ML-r2SCAN shifted to the HSE06 gap gives CdC(PO4)2 (C2/m) an energy at which direct absorption first reaches 1 per micrometre of 6.51 eV.
ML-r2SCAN+rVV10 shifted to the HSE06 gap gives Cs3KNaEu2LuSb4 (P2_12_12_1, no. 19) an energy at which direct absorption first reaches 1 per micrometre of 1.67 eV.
ML-r2SCAN shifted to the HSE06 gap+SOC gives K2NaBiBr6 (P2_1/c, no. 14) an energy at which direct absorption first reaches 1 per micrometre of 3.37 eV.
ML-r2SCAN+rVV10 shifted to the HSE06 gap gives AlTe2Se2Cl4 (R3, no. 146) an energy at which direct absorption first reaches 1 per micrometre of 1.48 eV.
ML-r2SCAN shifted to the HSE06 gap gives BaP2O6 (C2/c) an energy at which direct absorption first reaches 1 per micrometre of 8.14 eV.
ML-r2SCAN shifted to the HSE06 gap predicts that LaYIn4Br2O8 (P2_1/c, no. 14) has an energy at which direct absorption first reaches 1 per micrometre of 3.38 eV.
ML-r2SCAN+rVV10 shifted to the HSE06 gap predicts that C9H7WO2 (P2_1, no. 4) has an energy at which direct absorption first reaches 1 per micrometre of 2.76 eV.
ML-r2SCAN shifted to the HSE06 gap predicts that KRbSb4P2O16 (P21) has an energy at which direct absorption first reaches 1 per micrometre of 4.74 eV.
ML-r2SCAN+rVV10 shifted to the HSE06 gap predicts that (NH4)4Co(NTe3)Cl6 (R32, no. 155) has an energy at which direct absorption first reaches 1 per micrometre of 2.98 eV.
ML-r2SCAN shifted to the HSE06 gap gives EuF3 (Pnma) an energy at which direct absorption first reaches 1 per micrometre of 5.02 eV.
ML-r2SCAN shifted to the HSE06 gap gives NaSrAlH6 (F-43m, no. 216) an energy at which direct absorption first reaches 1 per micrometre of 4.75 eV.
ML-r2SCAN+rVV10 shifted to the HSE06 gap predicts that CeP2O6 (P4_2/m, no. 84) has an energy at which direct absorption first reaches 1 per micrometre of 2.82 eV.
ML-r2SCAN shifted to the HSE06 gap predicts that HgNbF6 (P4_2/mcm, no. 132) has an energy at which direct absorption first reaches 1 per micrometre of 2.58 eV.
ML-r2SCAN shifted to the HSE06 gap predicts that Lu3Al2B3O12 (Ia-3d) has an energy at which direct absorption first reaches 1 per micrometre of 7.44 eV.
ML-r2SCAN shifted to the HSE06 gap gives LiNb3S8 (P-42m, no. 111) an energy at which direct absorption first reaches 1 per micrometre of 1.14 eV.
ML-r2SCAN shifted to the HSE06 gap predicts that SrZnPH (P4/nmm, no. 129) has an energy at which direct absorption first reaches 1 per micrometre of 2.75 eV.
ML-r2SCAN shifted to the HSE06 gap predicts that La2AlRhO6 (Pmc2_1, no. 26) has an energy at which direct absorption first reaches 1 per micrometre of 3.31 eV.
ML-r2SCAN+U shifted to the HSE06 gap gives CaYNiF7 (Pmn2_1, no. 31) an energy at which direct absorption first reaches 1 per micrometre of 6.86 eV.
ML-r2SCAN+U shifted to the HSE06 gap gives Ba3MnCr2TeO11 (P63/mmc) an energy at which direct absorption first reaches 1 per micrometre of 2.68 eV.
ML-r2SCAN+rVV10 shifted to the HSE06 gap gives C16H18P4O4 (P-1, no. 2) an energy at which direct absorption first reaches 1 per micrometre of 4.55 eV.
ML-r2SCAN shifted to the HSE06 gap gives LiTlF4 (I4_1/a, no. 88) an energy at which direct absorption first reaches 1 per micrometre of 4.89 eV.
ML-r2SCAN+rVV10 shifted to the HSE06 gap gives lithium zinc thiophosphate (LiZnPS4) (I-4, no. 82) an energy at which direct absorption first reaches 1 per micrometre of 4.34 eV.
ML-r2SCAN+U shifted to the HSE06 gap gives Pr2HfCu2NiO7 (P2_1/c, no. 14) an energy at which direct absorption first reaches 1 per micrometre of 3.47 eV.
ML-r2SCAN shifted to the HSE06 gap predicts that Al2U2O7(TeO3)2 (P-1) has an energy at which direct absorption first reaches 1 per micrometre of 4.05 eV.
ML-r2SCAN+rVV10 shifted to the HSE06 gap gives Ag2(NH3)4SeO4 (P-42_1c, no. 114) an energy at which direct absorption first reaches 1 per micrometre of 4.56 eV.
ML-r2SCAN+rVV10 shifted to the HSE06 gap gives LiAgNpCl6 (P-31c) an energy at which direct absorption first reaches 1 per micrometre of 3.07 eV.
ML-r2SCAN+U+rVV10 shifted to the HSE06 gap predicts that WH2F2 (C2/m) has an energy at which direct absorption first reaches 1 per micrometre of 3.12 eV.
ML-r2SCAN shifted to the HSE06 gap+SOC gives KAlSe2 (I4/mcm, no. 140) an energy at which direct absorption first reaches 1 per micrometre of 3.98 eV.
ML-r2SCAN shifted to the HSE06 gap+SOC gives CsNbAc2O6 (Pmn2_1, no. 31) an energy at which direct absorption first reaches 1 per micrometre of 4.90 eV.
ML-r2SCAN shifted to the HSE06 gap gives BaCaZnN2 (I4mm, no. 107) an energy at which direct absorption first reaches 1 per micrometre of 1.89 eV.
ML-r2SCAN+rVV10 shifted to the HSE06 gap gives K8Na3Sb3Br32 (C2) an energy at which direct absorption first reaches 1 per micrometre of 1.73 eV.
ML-r2SCAN+rVV10 shifted to the HSE06 gap predicts that C12H10ClN3O2S (P-1) has an energy at which direct absorption first reaches 1 per micrometre of 3.64 eV.